Values estimated by a neural network for possibly hypothetical materials

We ran ML-DFT (r2SCAN) on Tl4BrCl3 (space group Im-3m) and found that its electronic permittivity by r2SCAN is 4.55.
We ran ML-HSE06, on the structure from r2SCAN+U on FeTaO4 (space group I41md) and found that its electronic permittivity is 5.30.
We ran ML-hybrid DFT (HSE06) on CdNiVO9P2 (space group Pnma) and found that its electronic permittivity is 3.34.
When Bi2Al5Dy3S6O9 (space group Pnma) is calculated with ML-DFT (r2SCAN), the electronic permittivity is 5.42.
We ran ML-DFT (r2SCAN) on Cd3Zn2Se4S (space group Imm2) and found that its electronic permittivity by r2SCAN is 6.29.
We ran ML-DFT (r2SCAN) on Na3AlSb2 (space group Ibam) and found that its electronic permittivity is 7.78.
We ran ML-DFT (r2SCAN) on Ga2Be3Si6O18 (space group P6/mcc) and found that its electronic permittivity is 2.59.
When Co2Al4Gd3La3O18 (space group P-3m1) is calculated with ML-hybrid DFT (HSE06), the electronic permittivity is 4.45.
We ran ML-hybrid DFT (HSE06) on Ca3Ba5O8 (space group I41/amd) and found that its electronic permittivity is 3.60.
We ran ML-DFT (r2SCAN) on NiZn3Ta2O9 (space group R-3m) and found that its electronic permittivity is 4.85.
When Y2Cs3I9 (space group P-3m1) is calculated with ML-DFT (r2SCAN), the electronic permittivity by r2SCAN is 3.56.
We ran ML-hybrid DFT (HSE06) on Bi2CoK3TeO9 (space group P-1) and found that its electronic permittivity is 4.08.